Surrogate-model predictions

Task: estimate the ML-estimated HSE result for a nearest-neighbor H_i–Fe_Hf pair in baddeleyite-type hafnium oxide (remark: shallow levels aren't counted).
Answer: ε(3-/-) − Ev 4.77 eV

Task: estimate the estimated HSE result for a nearest-neighbor N_O–C_O pair in C-type scandium oxide (remark: shallow levels aren't counted).
Answer: ε(2+/3+) − Ev 3.21 eV